Estimates for ideal, clean interfaces

* beryllium(0001) bonded to silicon nitride (0001) (α-silicon nitride type): ML-predicted r²SCAN+rVV10 (remark: this method failed its lab check) work of separation 2.07 J/m²
* hexagonal SrPd5(11-21) covered by β-Ta2N(0001): ML-predicted r²SCAN+rVV10 work of separation 4.53 J/m²
* I4/mcm TiSb2(110) on Pa-3 PdSb2(100): ML-predicted r²SCAN+rVV10 work of separation 1.42 J/m²
* orthorhombic zirconium digermanide (010) covered by face-centered cubic gold(100): ML-predicted r²SCAN+rVV10 work of separation 2.73 J/m²
* strontium(111) bonded to N-terminated ε-Fe2N-type ditantalum nitride (0001): ML-predicted r²SCAN+rVV10 (remark: this method has passed no lab check, and failed one on pairs that react) work of separation 2.33 J/m²
* hexagonal molybdenum phosphide (10-11) covered by orthorhombic Pd3S(111): ML-predicted r²SCAN+rVV10 work of separation 3.2 J/m²
* orthorhombic Ag2BaSnSe4(010) covered by α-Co2Si(101): ML-predicted r²SCAN+rVV10 (remark: this method failed a lab check: work of separation) work of separation 2.09 J/m²
* titanium nitride (001) bonded to C40-type vanadium disilicide (11−21): ML-predicted r²SCAN+rVV10 (remark: this method has passed no lab check, and failed one on pairs that react) work of separation 1.95 J/m²
* orthorhombic yttrium monosilicide (001) covered by cubic titanium nitride (100): ML-predicted r²SCAN+rVV10 work of separation 1.23 J/m²
* B2 TbZn(100) covered by orthorhombic nickel monosilicide (001): ML-predicted r²SCAN+rVV10 work of separation 3.5 J/m²
* 4H silicon carbide (11-20) covered by monoclinic Nb2Se3(10-1): ML-predicted r²SCAN+rVV10 (remark: this method failed a lab check: work of separation) work of separation 0.61 J/m²
* scandium(0001) bonded to TaN-terminated tantalum nitride (11−21) (ε-TaN type): ML-predicted r²SCAN+rVV10 (remark: this method has passed no lab check, and failed one on pairs that react) work of separation 3.82 J/m²
* rhombohedral RbYS2(10-14) covered by tetragonal InGaAs2(100) [zincblende (110)]: ML-predicted r²SCAN+rVV10 work of separation 0.49 J/m²
* cubic lithium bromide (110) covered by monoclinic SrBi2O4(100): ML-predicted r²SCAN+rVV10 work of separation 0.31 J/m²
* matlockite-type barium hydride bromide (001) covered by orthorhombic hafnium monosilicide (210): ML-predicted r²SCAN+rVV10 (remark: this method failed a lab check: work of separation) work of separation 0.43 J/m²
* cubic tantalum carbide (100) covered by tetragonal Nb4N5(001): ML-predicted r²SCAN+rVV10 work of separation 2.17 J/m²
* monoclinic tantalum trisulfide (10-2) covered by tetragonal TaMoN(001): ML-predicted r²SCAN+rVV10 work of separation 0.77 J/m²
* tetragonal thallium indium ditelluride (100) covered by cubic lead selenide (111): ML-predicted r²SCAN+rVV10 work of separation 0.32 J/m²
* orthorhombic SrCaSi(001) covered by rhombohedral NaInS2(10-14): ML-predicted r²SCAN+rVV10 work of separation 1.11 J/m²
* P-421c Pd4Se(110) on Pnma Ir2Si(001): ML-predicted r²SCAN+rVV10 work of separation 3.52 J/m²
* hexagonal carbon(0001) covered by L12-ordered CuAu3(100): ML-predicted r²SCAN+rVV10 work of separation 0.45 J/m²
* tetragonal lanthanum copper oxyselenide (101) covered by monoclinic arsenic telluride (201): ML-predicted r²SCAN+rVV10 work of separation 0.47 J/m²
* Pm-3m ErMg(110) on Fm-3m Al(111): ML-predicted r²SCAN+rVV10 work of separation 2.26 J/m²
* MgCu2-type YPt2(111) covered by MgCu2-type NdPt2(111): ML-predicted r²SCAN+rVV10 work of separation 4.19 J/m²